{"formula": "orthorhombic Mg5Ni", "sg": "Amm2", "xc": "ML-r2SCAN", "product of resistivity and mean free path [×10⁻¹⁶ Ω m²]": 13}
{"formula": "monoclinic Na2Gd2Ta5V2IrO23", "sg": "C2/c", "xc": "ML-r2SCAN", "cohesive energy [eV/atom]": 6.6}
{"formula": "monoclinic Cu2CdSnTe2As2", "sg": "C2", "xc": "ML-HSE06", "predicted energy gap including spin-orbit interaction [eV]": 0.0}
{"formula": "monoclinic MnIn3Sn4Ir2", "sg": "P2/c", "xc": "ML-r2SCAN", "spin polarisation P(EF) [%]": -2}
{"formula": "triclinic Sr6Ca3Zr4Ge2O21", "sg": "P-1", "xc": "ML-r2SCAN", "electronic band gap at the r2SCAN level without SOC [eV]": 4.6}
{"formula": "AlAs0.75P0.25–In0.625Al0.1875Ga0.1875P heterointerface on GaP(110)", "xc": "ML-HSE06 with spin–orbit coupling", "predicted band gap of AlAs0.75P0.25 [eV]": 1.5}
{"formula": "monoclinic antimony pentasulfide (Sb2S5)", "sg": "C2/m", "xc": "ML-r2SCAN+rVV10 and r2SCAN", "integrated intensity of the strongest infrared absorption band [km/mol]": 1190}
{"formula": "monoclinic Zr2(CN2)N2", "sg": "P21/c", "xc": "ML-HSE06", "predicted minimum direct band gap [eV]": 3.3}
{"formula": "trigonal Mg2TiPtO6", "sg": "P-3m1", "xc": "ML-r2SCAN+U", "in-plane (ab) hole effective mass [m₀]": 2.6}
{"formula": "tetragonal BaCuTi4O10", "sg": "I-4", "xc": "ML-r2SCAN", "predicted band gap volume deformation potential [eV]": 1.0}
{"formula": "triclinic Na4Cr3Fe7Si8O32", "sg": "P1", "xc": "ML-r2SCAN+U", "energy difference from the first conduction band to the next with the same spin [eV]": 0.0}
{"formula": "orthorhombic Ba2La2O5", "sg": "Pnma", "case": "at 300 K", "xc": "ML-r2SCAN", "median velocity of the phonons responsible for heat conduction [km/s]": 1.8}
{"formula": "Ba3Ca3Cd8", "sg": "Immm", "xc": "ML-r2SCAN", "reflectivity at the dip [%]": 52}
{"formula": "orthorhombic cesium hexachlorotitanate(III) (Cs3TiCl6)", "sg": "Fddd", "xc": "ML-r2SCAN+U+rVV10 shifted to the HSE06 gap", "birefringence value (Δn) at λ = 589 nm": 0.013}
{"formula": "orthorhombic Mg5TiO4(BO3)2", "sg": "Pnma", "case": "neutral point defect V_O", "xc": "ML-r2SCAN+U", "vacancy-induced Δμ_tot [μB]": 0.00}
{"formula": "Zn(0001)/VB2(10-11) interface", "xc": "ML-r2SCAN+rVV10", "contact potential difference Φ(Zn) − Φ(VB2) [eV]": -0.5}
{"formula": "monoclinic Sr3RuSb3", "sg": "C2/m", "xc": "ML-r2SCAN", "Young's modulus [GPa]": 56}
{"formula": "tetragonal Sr2CaGa2O6", "sg": "I4/mmm", "xc": "ML-r2SCAN with spin–orbit coupling", "spin-splitting coefficient αCB [eV Å]": 0.000}
{"formula": "CuFeOS", "sg": "P21/m", "xc": "ML-r2SCAN", "minimum plasma frequency [eV]": 0.3}
{"formula": "a-Sr0.68Bi0.25W0.07O1.265", "xc": "ML-r2SCAN with HSE06's shift", "remark": "a learned potential made the glass; this method failed a lab check", "n(633 nm)": 1.99}
{"formula": "orthorhombic Zn3Sb2P4", "sg": "I212121", "xc": "ML-r2SCAN+rVV10", "valence band DOS mass [m₀]": 0.9}
{"formula": "trigonal Cu3Zn(OH)6Cl2", "sg": "P-3m1", "xc": "ML-r2SCAN+U", "energy difference from the first conduction band to the next with the same spin [eV]": 0.0}
{"formula": "rhombohedral BaHf(BiO3)2", "sg": "R-3c", "xc": "ML-r2SCAN", "frequency of the uppermost LO branch as q → 0 [cm⁻¹]": 667}
{"formula": "tetragonal CaCuAs", "sg": "P4/mmm", "xc": "ML-r2SCAN", "Poisson's ratio": 0.24}